Formula; Symmetry; Theory; Predicted band gap [eV]
NiBiSb; Pmn21; ML-DFT-HSE06; 0.00
Pb2HfZrO6; R3; ML-DFT-HSE06; 4.14
CuPF2; P21/c; ML-DFT-HSE06; 1.79
TlYVCl6; P-31c; ML-DFT-HSE06; 3.95
ZnIF; Ima2; ML-DFT-HSE06; 3.91
Zn2TeSe; Pna21; ML-DFT-HSE06; 2.34
Ba2La3CuSe7; P4/mbm; an ML model of an optimally tuned hybrid with spin-orbit coupling; 2.10
InNbVNi4; P21; ML-DFT-HSE06; 0.00
Hf3TaV3O16; P4/n; ML-DFT-HSE06; 3.78
LiBe4P3; Cmcm; ML-HSE06 with spin-orbit coupling; 1.31
Tl2TeI4Cl2; C2/m; ML-DFT-HSE06; 2.09
K2RbPO4; Pnma; ML-DFT-HSE06; 5.91